Crystal, Functional, Remark, Work of separation W_sep [J/m2]
PdPS (2L), ML-r2SCAN+rVV10, this method failed a lab check, 0.440
CuC2Te2O6F6 (2L), ML-r2SCAN+rVV10, this method failed a lab check, 0.282
MnSe3 (2L), ML-r2SCAN+rVV10, this method failed a lab check, 0.368
bilayer HgAs2Se4, ML-r2SCAN+rVV10, this method failed a lab check, 0.342
GeBi2Te4 (2L), ML-r2SCAN+rVV10, this method failed a lab check, 0.314
SrPS3 (2L), ML-r2SCAN+rVV10, this method failed a lab check, 0.230
La2PI2 (2L), ML-r2SCAN+rVV10, this method failed a lab check, 0.207
bilayer SiAs2, ML-r2SCAN+rVV10, this method failed a lab check, 0.291
SnBr4O12 (2L), ML-r2SCAN+rVV10, this method failed a lab check, 0.456
BaLuSe2F (2L), ML-r2SCAN+rVV10, this method failed a lab check, 0.335
bilayer BiSbTe3, ML-r2SCAN+rVV10, this method failed a lab check, 0.308
ZrTeSe (2L), ML-r2SCAN+rVV10, this method failed a lab check, 0.295